crystal & symmetry & functional & compression modulus [GPa] \\
\hline
Rh₄Bi₇Al₂₄ScLa₁₄ & Pmm2 & ML-r2SCAN & 70 \\